# Output of a DFT surrogate for materials that may not exist (not first-principles results)

Crystal	Space group	System	Theory	Remark	Result
amorphous Ta30Hf29La25P16 oxide	-	-	ML-r²SCAN+rVV10	a learned potential made the glass	Young's modulus of elasticity 87 GPa
Ir(001)/CaO(110) interface	-	-	ML-r²SCAN+rVV10 with HSE06 band edges	-	n-type SBH 2.49 eV
CuMgInTe3	No. 81	neutral vacancy on the Te sublattice, Te-rich	ML-r²SCAN+rVV10	-	energy of formation 2.49 eV
32.6Al2O3-51.9SiO2-15.6Sc2O3 glass (mol%)	-	-	an ML model of a learned potential	-	ρ_mass 2.80 g/cm³
Zn2Si2S3O	Cmc21	-	ML-DFT-r2SCAN	-	ΔH_f -0.97 eV/atom
La2Rh3InFe4	No. 115	-	ML-DFT-r2SCAN	-	plasma energy 2.48 eV
amorphous Ti65Nb20Fe15	-	-	ML-DFT-r2SCAN	a learned potential made the glass	formation energy 0.11 eV/atom
a-SiO2 with a NiPb overlayer	-	-	ML-DFT-r2SCAN	a learned potential made the glass; this method failed a lab check	Φ_m,eff 3.97 eV
pyrophosphoryl fluoride	No. 54	-	ML-r²SCAN+rVV10	-	electron effective mass 0.68 mₑ
Ti3PdPt	No. 63	-	ML-DFT-r2SCAN	-	electron-phonon resistivity at 300 K 38.7 uOhm cm
Fe(OH)F2	No. 141	-	ML-DFT-HSE06	-	predicted band gap 4.14 eV
Sr2CdSe3	No. 62	(101) surface	ML-r²SCAN+rVV10	-	surface energy σ 0.65 J m⁻²
Sc4Nb2In3N3	C2/c	(011) surface	ML-DFT-r2SCAN	-	workfunction 3.59 eV
V4Mn3Co	No. 47	-	ML-DFT-r2SCAN	-	plasma energy 4.18 eV
Si0.81Sr0.19O0.962N0.565 glass	-	-	ML-r²SCAN with HSE06's shift	a learned potential made the glass; this method failed a lab check	predicted E_Tauc 5.22 eV
orthorhombic Ca3SiO(100)/tetragonal Ba2TiSi2O8(100) heterointerface	-	-	ML-r²SCAN+rVV10 with HSE06 band edges	-	VBO (Ca3SiO − Ba2TiSi2O8) 5.15 eV